Estimates for ideal, clean interfaces

surrogate r²SCAN+rVV10 gives F-43m InAs(111)A on R-3c Ga2O3(0001) a work of interfacial separation of 0.57 J m⁻².

surrogate r²SCAN+rVV10 predicts that P-3m1 TiTe2(0001) on P63/mmc PtSb(10-10) has a work of interfacial separation of 0.39 J m⁻².

surrogate r²SCAN+rVV10 predicts that Fm-3m HoS(100) on Immm CsO(011) (remark: this method failed a lab check: work of separation) has a work of interfacial separation of 0.46 J m⁻².

surrogate r²SCAN+rVV10 gives tetragonal Zr5Te4(110) on top of tetragonal bismuth oxyfluoride (001) (remark: this method failed a lab check: work of separation) a work of interfacial separation of 0.81 J m⁻².